monoclinic SrTiI<sub>6</sub> (C2/m, monoclinic) / ML-r²SCAN+rVV10 / electron density-of-states effective mass 4.0 m₀
monoclinic SmBiGa<sub>2</sub>Mo<sub>2</sub>O<sub>12</sub> (P2<sub>1</sub>, monoclinic) / ML-r2SCAN meta-GGA (remark: 4f levels left out) / predicted smallest valence-to-conduction band separation at the same k-point 2.58 eV
trigonal ordered Zr<sub>0.5</sub>Ti<sub>1.5</sub>CSb (P3m1, trigonal) / ML-r2SCAN meta-GGA / ρλ product along the best axis 9.5 ×10⁻¹⁶ Ω m²
cubic EuAu (Pm-3m, cubic) / ML-r2SCAN meta-GGA / v<sub>l</sub> 2.77 km/s
monoclinic Zn<sub>2</sub>(OH)<sub>3</sub>Br (C2/m, monoclinic), for T = 300 K / ML-r²SCAN+U / κ<sub>lat</sub> (c axis) 2.20 W/mK
monoclinic Ba<sub>2</sub>SnCl<sub>8</sub> (110) (C2/m, monoclinic) / ML-r2SCAN meta-GGA / energy of occupied surface states above the valence band maximum 0.250 eV
Pa3Tl3In3TcCl21 (P-1) / ML-r²SCAN+rVV10 shifted to the HSE06 gap / coefficient of direct absorption for 589 nm light 0.2 per μm
monoclinic Mg<sub>2</sub>SbS<sub>5</sub> (C2, monoclinic) / ML-r²SCAN+rVV10 / energy of cohesion 3.55 eV per atom
monoclinic Ca<sub>8</sub>MnCo<sub>6</sub>As<sub>5</sub>Pt<sub>2</sub> (Cm, monoclinic) / ML-r2SCAN meta-GGA / Fermi velocity v<sub>F</sub> (rms) 2.82 ×10⁵ m/s
NaInCl4 (P212121) / ML-r²SCAN+rVV10 and r²SCAN / 11 component of the elastic stiffness tensor in Voigt notation 25 GPa
monoclinic Ag<sub>5</sub>EuO<sub>4</sub> (P2<sub>1</sub>/c, monoclinic) / ML-r2SCAN meta-GGA / 13 component of the elastic stiffness tensor in Voigt notation 81 GPa
triclinic Ho<sub>3</sub>ScS<sub>6</sub> (P-1, triclinic) / ML-r2SCAN meta-GGA (remark: 4f levels left out) / bandgap pressure coefficient α<sub>P</sub> -33 meV/GPa
monoclinic YCo<sub>2</sub>As<sub>3</sub> (P2<sub>1</sub>, monoclinic) / ML-r²SCAN+rVV10 / energy of the lowest non-ferromagnetic order relative to the ferromagnetic state 2 meV per magnetic atom
monoclinic Pd<sub>2</sub>Se (C2/c, monoclinic) / ML-r2SCAN meta-GGA / lowest plasma frequency ω<sub>p</sub> 3.53 eV
Sc10Ga3Mo2 (Amm2) / ML-r2SCAN meta-GGA / maximum Drude plasma frequency 1.42 eV
monoclinic CsV(SO<sub>4</sub>)<sub>2</sub> (C2/m, monoclinic) / ML-r²SCAN+U / Debye-averaged speed of sound 2.83 km/s